ML estimates for materials that may not exist (not simulated directly):

With ML-r2SCAN+rVV10, we obtain for orthorhombic BeGe₂P₂ (F222, No. 22) a modulus of elasticity in shear of 64 GPa.